| formula | symmetry | case | method | remark | result |
|---|---|---|---|---|---|
| Ni2GaSi | P4/mmm | - | ML-r2SCAN meta-GGA | - | predicted bandgap 0.00 eV |
| MgRh2Cu | Fm-3m | (110) surface | ML-r2SCAN meta-GGA | - | γ$_{surf}$ 1.76 J/m2 |
| Nb7Zn | P4/mmm | - | ML-r2SCAN meta-GGA | - | bare plasma frequency ω$_{pl}$ 5.32 eV |
| NbNi$_{3}$ on silicon (111), with Ag segregation | - | - | ML-r²SCAN with HSE06 band edges | this method failed a lab check | electron barrier height 0.54 eV |
| CuPd (110)/Ti-ended orthorhombic perovskite-type calcium titanate (010) | - | - | ML-r²SCAN+rVV10 with HSE06 band edges | - | electron barrier height 0.72 eV |
| Rb$_{3}$Zn$_{2}$F$_{7}$ | I4/mmm | zinc self-interstitial (Zn$_{\mathrm{i}}$), in the growth that favours it most | ML-r²SCAN with HSE06 band edges | further charges may be stable | E$_{form}$ (E$_{F}$ at midgap) 1.68 eV |
| AlIrO$_{3}$ | P2$_{1}$/c | - | ML-r2SCAN meta-GGA | without LO-TO splitting | highest optical phonon frequency at Γ 759 cm^-1 |
| YPd5Te | P4/mmm | (102) surface | ML-r2SCAN meta-GGA | - | electron work function 4.22 eV |